Properties predicted by machine learning for real and hypothetical materials:

When the (10-1) surface of GeY2P4O11 (C2) is calculated with ML-r²SCAN, the ionization potential is 6.04 eV.
When the (001) surface of Ca2SnO5 (Pnma) is calculated with ML-r²SCAN, the ionization potential is 5.07 eV.
We ran ML-r²SCAN on trigonal Cd2Cu2Sr3As4 (0001) (P-3m1) and found that its ionization potential is 3.58 eV.
When monoclinic CuAsF5 (012) (P21/m) is calculated with ML-r2SCAN+rVV10, the ionization potential is 7.94 eV.
We ran ML-r²SCAN on tetragonal CaHg2MgTe4 (001) (I-42m) and found that its ionization potential is 5.90 eV.
When tetragonal SnZnNa2Te4 (110) (I-42m) is calculated with ML-r2SCAN+rVV10, the ionization potential is 4.11 eV.
When monoclinic Ti2Si2O7 (201) (C2/m) is calculated with ML-r²SCAN, the ionization potential is 4.37 eV.
When tetragonal BeCd4Te5 (210) (I-4) is calculated with ML-r2SCAN+rVV10, the ionization potential is 5.54 eV.
We ran ML-r2SCAN+rVV10 on orthorhombic AgKGeTe2 (001) (Pnma) and found that its ionization potential is 3.96 eV.
When hexagonal NbNaSeO (11-20) (P63mc) is calculated with ML-r2SCAN+rVV10, the ionization potential is 3.48 eV.
We ran ML-r²SCAN on rhombohedral CrY3O6 (0001) (R-3) and found that its ionization potential is 3.89 eV.
We ran ML-r2SCAN+D4 on orthorhombic GaAsTe (140) (Pnma) and found that its ionization potential is 5.14 eV.
When monoclinic Ho2SiI2 (001) (C2) is calculated with ML-r2SCAN+rVV10 (remark: 4f levels left out), the ionization potential is 4.39 eV.
When the (001) surface plane of orthorhombic MgB4 (magnesium tetraboride) (Pnma) is calculated with ML-r2SCAN+rVV10, the ionization potential is 4.46 eV.
When the (110) surface of Na2MgSiS4 (I-42m) is calculated with ML-r2SCAN+rVV10, the ionization potential is 4.42 eV.
When the (11-20) surface plane of rhombohedral CaSeO3 (calcium selenite) (R3m) is calculated with ML-r²SCAN, the ionization potential is 6.11 eV.